Predictions of a model fitted to DFT for real and hypothetical materials

MgTiN2 (I41/amd), at 300 K; ML-r²SCAN; volumetric specific heat at constant volume 3.12 MJ/(m³ K)